ZnZr2N3 (space group Pnma), neutral vacancy on the nitrogen sublattice (VN), N-rich limit by ML-DFT (r2SCAN) -> ΔE_f 2.74 eV
K2NdPtSe2O10 (space group P21/c) by ML-DFT (r2SCAN) -> formation energy per atom -1.53 eV atom⁻¹
LaPdHg (space group P-62m) by ML-DFT (r2SCAN) -> shear modulus μ 23.0 GPa
amorphous Si0.91Mg0.06Sc0.03O1.38N0.37 by an ML model of a learned potential -> ρ 2.50 g/cm^3
HfSe2(0001)/CuInS2(110) interface by ML-r2SCAN+rVV10 (remark: this method failed a lab check) -> ideal work of separation 0.26 J/m²
NaTlBr2 (space group R-3m) by ML-r2SCAN+rVV10 -> estimated VBM–CBM gap 3.08 eV
PbBAsS4 (space group P2_1), boron antisite on the lead site (BPb) by ML-hybrid DFT (HSE06) (remark: further charges may be stable) -> (+/0) donor level above the valence band 1.54 eV
Mo(110)/Sb2Se3(100) interface by ML-r2SCAN+rVV10 with HSE06 band edges (remark: this method failed a lab check) -> Schottky barrier height for electrons 0.72 eV
amorphous In10Se12Te78 by ML-r2SCAN+rVV10 (remark: a learned potential made the glass) -> ρ 5.68 g/cm^3
Ba2Pd2In (space group C2/c), (010) surface by ML-DFT (r2SCAN) -> work function Φ 2.47 eV
K3OI(110) on an Ag2O(110) substrate by ML-r2SCAN+rVV10 with HSE06 band edges -> VBO (K3OI − Ag2O) 0.13 eV
Sr7CaNb2Al2O16 (space group P2_1/c), temperature: 300 K by ML-DFT (r2SCAN) -> κ_lat without phonon-isotope scattering 1.86 W/(m K)
Ir(111)–ML PbI2 interface by ML-r2SCAN+rVV10 with HSE06 band edges (remark: this method failed a lab check) -> Schottky barrier height for electrons 0.38 eV
FrCuGaF6 (space group Imma) by ML-DFT (r2SCAN) -> electron effective mass m* 12.3 m_0
double-layer Sb2SeS2 by ML-r2SCAN+rVV10 (remark: this method failed a lab check) -> W_sep 0.287 J/m²
C12H16InN2O8 (space group P1) by ML-hybrid DFT (HSE06) -> estimated VBM–CBM gap 4.68 eV
amorphous TiO2-Ta2O5-Lu2O3 (19.5 mol% Ta2O5 and 6.3 mol% Lu2O3, balance TiO2) by ML-r2SCAN with HSE06's shift (remark: a learned potential made the glass; this method failed a lab check) -> estimated Tauc band gap 4.20 eV
amorphous Ba43Si31Te26 oxide by ML-r2SCAN+rVV10 (remark: a learned potential made the glass) -> ρ 4.71 g/cm^3
CuFeGaO4 (space group P4122) by ML-r2SCAN+U -> formation energy per atom -1.56 eV atom⁻¹
EuMg2FeH8 (space group P-3m1) by ML-DFT (r2SCAN) -> hole mass 10.7 m_0
Sc2Mo3O12 (space group Ia-3d), interstitial H by an ML model of the study of a defect (r2SCAN, against HSE06's band edges) (remark: further charges may be stable) -> defect formation energy for a midgap Fermi level, minimized over the allowed atomic chemical potentials -0.02 eV
CaGaAlTe4 (space group P4/nbm) by ML-r2SCAN and r2SCAN+rVV10 -> static dielectric constant ε_0 13.0
YP(100)/ZrW2(100) interface, fit 2 by ML-r2SCAN+rVV10 (remark: this method failed a lab check) -> ideal work of separation 2.72 J/m²
Ag2CaSnSe4 (space group I-42m) by ML-r2SCAN and r2SCAN+rVV10 -> electronic dielectric constant 6.76